Values estimated by a neural network for materials that may not exist (not first-principles results).

Compound, Theory, Remark, Electron barrier [eV]
trigonal ZrTe2(0001) on tetragonal Ba2OTe(001), ML-r²SCAN+rVV10 with HSE06 band edges, this method failed a lab check, 2.26
tetragonal FePt(001) on cubic ZnO(100), ML-r²SCAN+rVV10 with HSE06 band edges, this method failed a lab check, -0.06
cubic PdCu3(110) on hexagonal Mg3BN3(10-12), ML-r²SCAN+rVV10 with HSE06 band edges, this method failed a lab check, 0.99
"Pm-3m Sc3InN(111) on P63mc CdS(10-10), fit 2", ML-r²SCAN+rVV10 with HSE06 band edges, this method failed a lab check, 0.06
hexagonal Re(0001) on trigonal BaMg2P2(0001), ML-r²SCAN+rVV10 with HSE06 band edges, this method failed a lab check, 0.04
"tetragonal WB(001) on cubic LaAlO3(110), coincidence cell 2", ML-r²SCAN+rVV10 with HSE06 band edges, this method failed a lab check, 1.05
C2/m TaAs2(20-1) on C2/m As2Te3(001), ML-r²SCAN+rVV10 with HSE06 band edges, this method failed a lab check, 0.28
P63/mmc C(0001) on Pna21 MgSiN2(010), ML-r²SCAN+rVV10 with HSE06 band edges, this method failed a lab check, 3.57
MAX-phase Ti2AlN(0001) on A-type Nd2O3(0001), ML-r²SCAN+rVV10 with HSE06 band edges, this method failed a lab check; 4f levels left out, 0.79
Pm-3m ZrIr3(100) on Fd-3m ZnAl2O4(110), ML-r²SCAN+rVV10 with HSE06 band edges, this method failed a lab check, 2.53
Pm-3n Mo3Ge(111) on R-3c Al2O3(01-12), ML-r²SCAN+rVV10 with HSE06 band edges, this method failed a lab check, 3.57
orthorhombic Ti3B4(001) on hexagonal BN(0001), ML-r²SCAN+rVV10 with HSE06 band edges, this method failed a lab check, 1.48